Estimated by a model fitted to DFT

* c-BN, Ca_B-O_i pair: surrogate HSE06 (remark: shallow levels aren't counted) +1/0 level, VBM-referenced 0.78 eV
* bixbyite indium sesquioxide, complex of oxygen on the indium site and interstitial vanadium: ML-estimated DFT-HSE06 (remark: shallow levels aren't counted) (+/2+) double donor level above the valence band 2.17 eV
* hexagonal La2O3, Cl-on-O substitution paired with one Al atom in place of a host La atom at nearest-neighbour distance: ML-HSE06 (remark: shallow levels aren't counted) thermodynamic charge transition level (+1/0) from the valence band 4.85 eV
* 4H-SiC, nearest-neighbour pair of Mn occupying one Si site and the Be-on-Si substitution: ML-HSE06 (remark: shallow levels aren't counted) position of the 0/-1 level above the VBM 0.66 eV
* monoclinic ZrO2 (P21/c), N on O's site next to Se on O's site: estimated HSE06 (remark: shallow levels aren't counted) ε(+3/+1) referenced to the valence band edge 1.69 eV
* HfO2 (Pca21), W-on-Hf substitution immediately neighbouring Fe on the Hf sublattice: ML-predicted HSE06 (remark: shallow levels aren't counted) transition level above valence band (+1/0) 2.95 eV
* α-Al2O3, vacancy of Al next to interstitial Cr: ML-estimated HSE06 (remark: shallow levels aren't counted) transition level above valence band (+2/+1) 1.03 eV
* alpha-quartz SiO2 (P3221), first-neighbour pair formed by Sr occupying one Si site and Ga at a site normally held by Si: estimated HSE06 (remark: shallow levels aren't counted) location of ε(0/-1) above the valence band edge 2.25 eV